Compound  Space group  Method  Conduction spin splitting coefficient α [eV Å]
Bi5GaF6  #155  ML-r2SCAN + SOC  0.889
LiCuTl2Te4  #121  ML-r2SCAN + SOC  0.455
ZrPN3  #63  ML-r2SCAN + SOC  0.000
PbFe2O4  #40  ML-r2SCAN + SOC  0.278
Y2OS2  #2  ML-r2SCAN + SOC  0.000
Cs2PuBr4F2  #12  ML-r2SCAN + SOC  0.000
BaAg2HgF6  #65  ML-r2SCAN + SOC  0.000
La2MgH8  Immm  ML-r2SCAN + SOC  0.000
La5O4(TeO3)2Br3  #12  ML-r2SCAN + SOC  0.000
PbCu(PO4)2  #15  ML-r2SCAN + SOC  0.000
Cs2Cu4Sc4S9  #12  ML-r2SCAN + SOC  0.000
Na4(AsSe4)(SeH)  #62  ML-r2SCAN + SOC  0.000
BiMgVO5  #14  ML-r2SCAN + SOC  0.000
Sn11H20N2O4  #2  ML-r2SCAN + SOC  0.000
Rb6Ba3Pa2Nb4O21  Pmmn  ML-r2SCAN + SOC  0.000
SnAs2O6  #14  ML-r2SCAN + SOC  0.000
Y2ZnAg6At12  #30  ML-r2SCAN + SOC  0.328
Li2SiN2  #122  ML-r2SCAN + SOC  0.017
YAgMgS4  Imma  ML-r2SCAN + SOC  0.000
C13H9FN2O4  #4  ML-r2SCAN + SOC  0.030
Sc2GeICl  #156  ML-r2SCAN + SOC  0.157
TiTc2NF13  #167  ML-r2SCAN + SOC  0.000
KCaH3  #62  ML-r2SCAN + SOC  0.000
ordered K0.5Na0.5Cl  #15  ML-r2SCAN + SOC  0.000
NaZrAgF6  #2  ML-r2SCAN + SOC  0.000
Na2LiGaF6  #14  ML-r2SCAN + SOC  0.000
Rb2AuSb  Cmcm  ML-r2SCAN + SOC  0.000
LaMoSbO6  #14  ML-r2SCAN + SOC  0.000
Ba6ScInSb6  #14  ML-r2SCAN + SOC  0.000
AcZn2TaN4  #31  ML-r2SCAN + SOC  0.083
La2HgO4  #12  ML-r2SCAN + SOC  0.000
Rb9I2Br4Cl3  #15  ML-r2SCAN + SOC  0.000